amorphous Si0.73Sc0.19Ti0.08O0.953N0.635 by ML-HSE06 (remark: a learned potential made the glass) -> predicted gap with tail states 3.4 eV
(110) Zr2Ge surface [I4/mmm] by ML-RPBE -> adsorption energy of O by RPBE -2.7 eV